compound & method & density ρ [g/cm^3] \\
\hline
non-crystalline scandium-arsenic-tellurium-sulfur (7 at.% Sc, 11 at.% As, 20 at.% Te and 62 at.% S) & an ML model of a learned potential & 3.40 \\